However they are worded, all statements below give machine-learned estimates of the named method's results, not calculations or measurements. Some random noise has been added.

For Mg substituting for Si at the junction of TiPt3 and Si(110) (remark: an idealized interface), ML-estimated r2SCAN gives the solute segregation energy (energy with the dopant at its preferred interface site less that with it in the semiconductor) as -2.9 eV.
ML-estimated r2SCAN puts the segregation energy (best interface site versus semiconductor bulk, negative values favour pile-up) for the Nb3Pt/Si(001) interface with the Ag_i defect (remark: an idealized interface) at about -1.6 eV.
The segregation energy (minimum dopant energy over interface sites minus its energy within the semiconductor) obtained with ML-estimated r2SCAN for Ga occupying one Si site in the interfacial region of IrSi/Si(110) (remark: an idealized interface) is -0.71 eV.
Based on ML-estimated r2SCAN, the best-site segregation energy (interface minus semiconductor interior) for a single Li interstitial at the boundary between SiGe(110) and a film of GdSi (FeB type) (remark: an idealized interface) is estimated at about 0.2 eV.
Estimated segregation energy (dopant energy at the best interface site minus that inside the semiconductor) for the TaMoN/Ge(001) heterointerface hosting interstitial H (remark: an idealized interface) (ML-estimated r2SCAN): -2.0 eV.
System: a single In atom replacing Ge placed at the Cu-on-Ge(110) interface (remark: an idealized interface); functional: ML-estimated r2SCAN; dopant segregation energy: -0.73 eV.
ML-estimated r2SCAN interfacial dopant segregation energy for the Mo_i defect at the interface of Ge(001) with an overlayer of Tl (remark: an idealized interface): about -1.2 eV.
Turning to Sc2Pt on Si(001) with substitutional As at the interface (remark: an idealized interface), the ML-estimated r2SCAN solute segregation energy (energy with the dopant at its preferred interface site less that with it in the semiconductor) amounts to -0.8 eV.
Turning to an interstitial Cl atom at the Si(110) face beneath a layer of PdSi (remark: an idealized interface), the ML-estimated r2SCAN interfacial segregation energy (energy at the preferred interface site, taking the semiconductor interior as zero) amounts to about -3.0 eV.
Modelling P on a host lattice site at the Mo (bcc)/Ge(110) interface (remark: an idealized interface) with ML-estimated r2SCAN, one finds that the solute segregation energy (energy with the dopant at its preferred interface site less that with it in the semiconductor) is -2.0 eV.
Note on substitutional In at the Si(111) face beneath a layer of W5Si3 (remark: an idealized interface): interface segregation energy (lowest-energy interface site minus semiconductor bulk site) with ML-estimated r2SCAN is -0.92 eV.
With the ML-estimated r2SCAN functional, the solute segregation energy (energy with the dopant at its preferred interface site less that with it in the semiconductor) for N occupying one Ge site in the interfacial region of HfSi2/Ge(001) (remark: an idealized interface) works out to -3.8 eV.
For the HfNi2Si2/Si(111) heterointerface hosting the Na_i defect (remark: an idealized interface), we find the ML-estimated r2SCAN interfacial segregation energy (energy at the preferred interface site, taking the semiconductor interior as zero) to be about -1.8 eV.
The predicted minimum segregation energy (interface minus semiconductor interior, at the most favourable site) for substitutional Ge at the junction of Cd and Si(001) (remark: an idealized interface), using ML-estimated r2SCAN, is -0.4 eV.
At the ML-estimated r2SCAN level, the segregation energy (minimum dopant energy over interface sites minus its energy within the semiconductor) for substitutional B at the NiSi2/SiGe(110) interface (remark: an idealized interface) is -0.5 eV.
For one Co atom in an interstitial position at the boundary between SiGe(001) and a film of Ir2Si (remark: an idealized interface), ML-estimated r2SCAN gives the segregation energy (energy change on moving the dopant from inside the semiconductor to its most stable interface site) as about -1.8 eV.
Property: interfacial segregation energy; system: one Hf atom in an interstitial position where Nb meets SiGe(001) (remark: an idealized interface); ML-estimated r2SCAN value: about -3.6 eV.
